A fitted model's guesses for materials that may not exist (not first-principles results).

[ML-r2SCAN] Nb in Mo at 750 K: GB segregation free energy = -0.11 eV
[ML-r2SCAN] Cd in Cu at 650 K: GB segregation free energy = -0.50 eV
[ML-r2SCAN] As in Al at 900 K: GB segregation free energy = -0.46 eV
[ML-r2SCAN] F dissolved in Rh at 900 K: GB segregation free energy = -1.33 eV
[ML-r2SCAN] Ni dissolved in Ta at 450 K: GB segregation free energy = -1.29 eV
[ML-r2SCAN] Zr in Pt at 550 K: GB segregation free energy = -0.20 eV
[ML-r2SCAN] Sc dissolved in Rh at 500 K: GB segregation free energy = -0.49 eV
[ML-r2SCAN] Au in Ru at 600 K: GB segregation free energy = -0.70 eV
[ML-r2SCAN] H dissolved in Cu at 900 K: GB segregation free energy = -0.19 eV
[ML-r2SCAN] Ti in an hcp Co matrix (T = 700 K): GB segregation free energy = -0.31 eV
[ML-r2SCAN] Hf in Cu at 900 K: GB segregation free energy = -0.82 eV
[ML-r2SCAN] N dissolved in Ir at 650 K: GB segregation free energy = -1.15 eV
[ML-r2SCAN] Bi dissolved in Ag at 750 K: GB segregation free energy = -0.31 eV
[ML-r2SCAN] Ca dissolved in Cu at 800 K: GB segregation free energy = -1.33 eV
[ML-r2SCAN] Zr dissolved in Ta at 600 K: GB segregation free energy = -0.53 eV
[ML-r2SCAN] Ru in Al at 700 K: GB segregation free energy = -0.48 eV
[ML-r2SCAN] Sb dissolved in Ni at 800 K: GB segregation free energy = -0.72 eV
[ML-r2SCAN] Cr dissolved in Ni at 400 K: GB segregation free energy = -0.20 eV
[ML-r2SCAN] W dissolved in Ta at 750 K: GB segregation free energy = -0.12 eV
[ML-r2SCAN] O dissolved in Al at 550 K: GB segregation free energy = -0.33 eV
[ML-r2SCAN] Pt dissolved in Co at 400 K: GB segregation free energy = -0.32 eV
[ML-r2SCAN] P in an hcp Co matrix (T = 600 K): GB segregation free energy = -0.79 eV
[ML-r2SCAN] Mg dissolved in Ni at 750 K: GB segregation free energy = -0.55 eV
[ML-r2SCAN] B dissolved in Mo at 400 K: GB segregation free energy = -2.96 eV